These calculated values have been blurred a little, so none is exact

When N on the O site paired with interstitial Ga in β-Ga2O3 is calculated with approximate HSE06 (remark: N_O–Ga_i(+4) may not be converged), the defect-pair binding energy for N_O(+1) + Ga_i(+3) → N_O–Ga_i(+4) is -0.86 eV.
When S occupying one C site and the C_Si substitutional defect on neighbouring sites in 4H-SiC is calculated with approximate HSE06 (remark: C_Si–S_C(+2) can rearrange into a lower defect; C_Si–S_C can rearrange into a lower defect), the reaction energy gain for C_Si(0) + S_C(+2) → C_Si–S_C(+2) is 0.9 eV.